Estimates, from a fitted model

# ML-estimated thermal conductivity [W/(cm K)]; ML-estimated Debye temperature θ_D [K]; ML-estimated shear modulus [GPa]; ML-estimated highest phonon frequency [cm⁻¹]
CsPrSe2: 0.0155 200 20.6 170
Er2Ce3Hg4: 0.109 150 21.9 120
Cu3NbS3.93Se0.07 [P-43m]: 0.0385 290 25.5 430
CaZnSiO4: 0.0260 470 38.4 970
Zr0.5CoTi0.5Sb: 0.117 400 78 270
Cu3NbS3.95Se0.05 [P-43m]: 0.0390 290 25.4 430
Li3TmBi2: 0.0215 230 29.8 300
Sm2C4O11: 0.0227 390 30.3 1700
HfSbRh: 0.096 300 69 200
KTl5Te3: 0.00423 100 9.7 130
Hf2Al0.99In0.01: 0.148 270 57 340
KHgBi: 0.0108 120 10.5 130
Sn5S2Se6: 0.0110 190 16.7 270
HfAl1.6Cu0.4: 0.201 380 83 430
InP0.15Sb0.85: 0.0416 210 23.3 290
RbNbS3: 0.0084 220 14.8 440
Mg3Cd2S5: 0.0353 280 18.7 370
Fe2.73Ge0.27O4: 0.056 540 62 700
LiY0.2La0.8F4: 0.0341 380 32.4 470
La3NbS7: 0.0079 290 32.8 410
HoAlSbAs: 0.0355 260 30.4 330
AgLaTe2: 0.0090 190 21.2 140
Se0.9In0.1 [P3221]: 0.0075 160 10.9 260
BiCN2F: 0.0200 280 35.8 1700